Estimates, from a fitted model

# ML-estimated enthalpy of formation [eV/at.]; ML-estimated shear modulus [GPa]; ML-estimated thermal conductivity [W/mK]; ML-estimated Vickers hardness [GPa]
DyRuO3 is -2.53 72 3.71 13
Nd3NiN3CO15 is -1.75 27.5 1.53 2.9
MnAl5Ge3 is -0.17 54 16.2 5.2
Ni2SnPd (Fm-3m) is -0.34 64 56 3.6
K2Dy3Sc2O3F11 is -4.00 43.2 1.74 4.3
LaGe3 is -0.58 37.8 18.0 2.2
LiHoO2 is -3.24 57 4.90 5.2
Mg2C is -0.06 88 20.3 8
Ba4Mn3Si6O22 is -2.96 41.9 2.56 7.4
RbHCl2 is -1.54 6.7 1.08 0.29
RhB2 is -0.26 119 49.4 17
ordered NiAl0.5In0.5 is -0.43 55 67 3.0
EuO4Pd3 is -1.44 56 5.8 7.5
TbMn2Al10 is -0.29 69 10.3 5.4
HfSb is -0.73 55 13.2 3.9
Ni2TiIr is -0.51 113 29.9 5.1